We used a machine-learned model to estimate what the named method would give for every value below; these are not calculations or measurements. Some random noise has been added.

The relaxed work of adhesion for molybdenum disilicide-type WSi2(001) covered first with C at a dose of 8.1e14 cm^-2 and then with Co(0001) (remark: this method has passed no lab check, and failed one on pairs that react), according to surrogate r2SCAN+rVV10, is 2.99 J/m².
With exchange and correlation described by surrogate r2SCAN+rVV10, the work of adhesion (energy per area to part the interface into relaxed surfaces, leaving the impurity where the energy is lower) for the Ir(111)/baddeleyite-type HfO2(111) junction incorporating Cl at a dose of 8.2e14 cm^-2 (remark: this method failed a lab check: a work of adhesion's change between two substrates) is 0.5 J/m2.
Next is Nb3In on Si(111) with substitutional Mg at the interface (remark: an idealized interface), where surrogate r2SCAN puts the interfacial segregation energy (energy at the preferred interface site, taking the semiconductor interior as zero) at -3.4 eV.
In this work, the work of separation for the Pd(001)/lithiophosphate-type Li3PO4(010) interface after the addition of N at 2.3 atoms per nm² (remark: not checked against measurements) at the surrogate r2SCAN level is 0.39 J/m2.
Result for Sb(0001) bonded to CoSi(001) (FeSi structure) with 4.7 atoms/nm² of Mn in between (remark: this method has passed no lab check, and failed one on pairs that react), surrogate r2SCAN+rVV10 level, interfacial work of separation: 2.10 J/m2.
Surrogate r2SCAN energy of segregation (dopant at the optimal interface site minus dopant in the semiconductor) for P occupying one Ge site at the interface between NiGa and Ge(001) (remark: an idealized interface): about -1.6 eV.
As for H at an interstitial site in the first coordination shell of the O monovacancy in Sc2O3 (Ia-3), the binding energy (drop in energy from two distant neutral defects to one neutral pair) with surrogate HSE06 comes out at about 3.0 eV.
Checked the surrogate HSE06 pair binding energy for a pair of adjacent defects in SiGe, ordered as zinc blende (the real alloy is random) comprising Al at an interstitial site and a single Na atom replacing Ge (remark: all defects neutral) and got 5.1 eV.
The short answer is that the surrogate HSE06 association energy (energy released on pairing, with all species neutral) for a defect pair in GeO2 (P42/mnm) with one Mo atom in an interstitial position next to Te substituting for O is -0.48 eV.
If surrogate r2SCAN is used for substitutional Bi on the Si site at an interface site in the NbIr (relaxed from COD 2310164)/Si(110) stack (remark: an idealized interface), the resulting segregation energy per dopant atom is -1.08 eV.
For the vacancy-centred Sb3MgV cluster in Si (Fd-3m), the total association energy (energy released when the vacancy and all dopants come together, all species neutral) expected from surrogate HSE06 is about 7.1 eV.
